Task: estimate the ML-HSE06 result for antisite P on the Y sublattice in tetragonal yttrium(III) phosphate (I4<sub>1</sub>/amd) (remark: further charges may be stable).
Answer: (0/1-) CTL below the CBM 1.82 eV

Q: What does ML-r2SCAN+rVV10 give for Cmcm FeAl<sub>6</sub> (001) covered by P-42<sub>1</sub>c Pd<sub>4</sub>S (110), lattice match 2?
A: The work function of Pd<sub>4</sub>S minus that of FeAl<sub>6</sub> is 0.42 eV.

Q: What does ML-r2SCAN+rVV10 give for monoclinic Ba<sub>2</sub>MgAs<sub>2</sub> (P2<sub>1</sub>/c) (at a temperature of 300 K)?
A: The median v<sub>g</sub> (heat carriers) is 1.86 km s⁻¹.

Q: What does ML-r2SCAN+rVV10 give for SiTe2Se6 (P1) (at 300 K)?
A: The frequency below which phonons contribute 90% of κ<sub>L</sub> is 71.3 1/cm.

Q: What does ML-HSE06 + SOC give for the interface of Ga<sub>0.4375</sub>In<sub>0.5625</sub>As with In<sub>0.25</sub>Al<sub>0.1875</sub>Ga<sub>0.5625</sub>As<sub>0.5</sub>Sb<sub>0.5</sub>, (001) orientation, at the in-plane lattice constant of In<sub>0.375</sub>Al<sub>0.625</sub>As?
A: The estimated band gap E<sub>g</sub> of In<sub>0.25</sub>Al<sub>0.1875</sub>Ga<sub>0.5625</sub>As<sub>0.5</sub>Sb<sub>0.5</sub> is 0.84 eV.

Q: What does ML-r2SCAN give for rhombohedral Mg<sub>9</sub>Ti<sub>10</sub>Mn<sub>2</sub>Al<sub>7</sub>S<sub>12</sub> (R-3m)?
A: The Debye temperature is 563 K.

Q: What does ML-r2SCAN+rVV10 give for glassy Ge<sub>31</sub>Se<sub>36</sub>Te<sub>33</sub> (remark: a learned potential made the glass)?
A: The average atomic coordination is 2.6.

Task: estimate the ML-r2SCAN+rVV10 shifted to the HSE06 gap result for K2AgCdCl5 (Cmc21).
Answer: refractive index along the c axis at 589 nm 1.78

Q: What does ML-r2SCAN+rVV10 give for Mo (110)/TaN-terminated Ta<sub>2</sub>N (11−21) (remark: this method failed a lab check)?
A: The contact angle is 68 °.

Task: estimate the ML-r2SCAN result for orthorhombic Ga<sub>2</sub>Ir<sub>8</sub>Sb (Immm).
Answer: density of states at the Fermi level 0.546 per eV per atom

Task: estimate the ML-r2SCAN + SOC result for rhombohedral Ba<sub>3</sub>In<sub>3</sub>P<sub>5</sub> (R-3c).
Answer: coefficient α of the SOC-induced valence-band spin splitting 0.0000 eV Å

Task: estimate the ML-r2SCAN result for orthorhombic ordered Sr<sub>0.5</sub>Ca<sub>0.5</sub>HfO<sub>3</sub> (Cmcm).
Answer: estimated min. direct gap 4.64 eV

Task: estimate the ML-r2SCAN result for tetragonal CsClF<sub>4</sub> (I4/mcm).
Answer: m<sub>e</sub>* (DOS) 2.9 m₀

Q: What does ML-r2SCAN give for orthorhombic Mg<sub>3</sub>MoN<sub>4</sub> (Pmn2<sub>1</sub>) (at a temperature of 300 K)?
A: The phonon thermal conductivity κ<sub>ph</sub> in grains of size 100 nm is 16.0 W m⁻¹ K⁻¹.

Q: What does ML-r2SCAN+rVV10 with HSE06 band edges give for P4/nmm SnO(001) on Fd-3m ZnFe2O4(100)?
A: The band offset CBM(SnO) − CBM(ZnFe<sub>2</sub>O<sub>4</sub>) is -0.75 eV.

Q: What does ML-r2SCAN give for monoclinic Ag<sub>2</sub>KF<sub>3</sub> (C2/m)?
A: The valence-band separation E<sub>v1</sub> − E<sub>v2</sub> is 0.012 eV.